Values estimated by a neural network

compound, method, remark, Schottky barrier height for holes [eV]
tetragonal PbTiO3 (100) contacted by WN (0001), ML-r²SCAN+rVV10 with HSE06 band edges, this method failed a lab check, 2.4
P-3m1 Sb2Te(0001) on I41/a SrAu2O4(100), ML-r²SCAN+rVV10 with HSE06 band edges, this method failed a lab check, 2.1
Cu2CdGeTe4 (110) contacted by Sc3InN (100), ML-r²SCAN+rVV10 with HSE06 band edges, this method failed a lab check, 0.4
Pm-3m ZrRu(110) on I4/mmm Ba2ZrO4(001), ML-r²SCAN+rVV10 with HSE06 band edges, this method failed a lab check, 4.2
Pm-3m YZn(111) on Pmn21 Ag3PSe4(010), ML-r²SCAN+rVV10 with HSE06 band edges, this method failed a lab check, 0.8
Te2SO7 (110) contacted by TaRu (111), ML-r²SCAN+rVV10 with HSE06 band edges, this method failed a lab check, 2.5
TiNb3O6 (10-11) contacted by TmMg (110), ML-r²SCAN+rVV10 with HSE06 band edges, this method failed a lab check; 4f levels left out, 1.0
GeAsSe (001) contacted by CrB (010), ML-r²SCAN+rVV10 with HSE06 band edges, this method failed a lab check, 1.0
Ag2BaSnS4 (100) contacted by NbSb2 (001), ML-r²SCAN+rVV10 with HSE06 band edges, this method failed a lab check, 0.4
KLaO2 (10-14) contacted by Pd (110), ML-r²SCAN+rVV10 with HSE06 band edges, this method failed a lab check, 2.5
AgCoO2 (10-10) contacted by CoAl (110), ML-r²SCAN+rVV10 with HSE06 band edges, this method failed a lab check, 1.5
Ag2GeO3 (001) contacted by TiC (100), ML-r²SCAN+rVV10 with HSE06 band edges, this method failed a lab check, 1.2
LaCuO2 (01-12) contacted by MoSi2 (001), ML-r²SCAN+rVV10 with HSE06 band edges, this method failed a lab check, 2.5
"Pm-3m YMg(110) on P-4m2 AlInAs2(100) [zincblende (110)], fit 4", ML-r²SCAN+rVV10 with HSE06 band edges, this method failed a lab check, 1.0
Cu2MgSiSe4 (110) contacted by Ti2AlC (0001), ML-r²SCAN+rVV10 with HSE06 band edges, this method failed a lab check, 1.3
AlN (10-10) contacted by Ni3P (110), ML-r²SCAN+rVV10 with HSE06 band edges, this method failed a lab check, 2.6
orthorhombic SrZrO3 (010) contacted by NiS (02-21), ML-r²SCAN+rVV10 with HSE06 band edges, this method failed a lab check, 2.5
P63/mmc C(0001) on R-3c Cr2O3(10-11), ML-r²SCAN+rVV10 with HSE06 band edges, this method failed a lab check, 2.4
rhombohedral Ga2O3 (10-11) contacted by Zr3AlN (001), ML-r²SCAN+rVV10 with HSE06 band edges, this method failed a lab check, 4.5
CuRhO2 (01-12) contacted by LiGa (100), ML-r²SCAN+rVV10 with HSE06 band edges, this method failed a lab check, 1.2
P6/mmm YCo5(0001) on P63/mmc MoS2(0001), ML-r²SCAN+rVV10 with HSE06 band edges, this method failed a lab check, 0.8
SnSe (100) [Pnma] contacted by Ag (100), ML-r²SCAN+rVV10 with HSE06 band edges, this method failed a lab check, 0.7
Y2Si2O7 (110) contacted by LaZn (100), ML-r²SCAN+rVV10 with HSE06 band edges, this method failed a lab check, 5.4
Fd-3m YNi2(111) on Pm-3m SrZrO3(100), ML-r²SCAN+rVV10 with HSE06 band edges, this method failed a lab check, 4.2